Rough figures, taken from calculations and perturbed at random

According to approximate HSE06, the 1NN complex of a single B atom replacing Si with O occupying one C site in 4H-SiC has a +1/0 ionization level above the VBM of 3.14 eV.

According to approximate HSE06, one Sn atom in place of a host Hf atom paired with one Ta atom in place of a host Hf atom at nearest-neighbour distance in monoclinic HfO2 (remark: some electrons of Sn_Hf–Ta_Hf(-3) may be the host's own) has an energy released by the reaction Sn_Hf(-2) + Ta_Hf(-1) → Sn_Hf–Ta_Hf(-3) of -0.46 eV.

According to approximate HSE06, O on N's site next to Sc on Ga's site in wurtzite GaN in P63mc has a binding energy, neutral complex from neutral partners of 0.31 eV.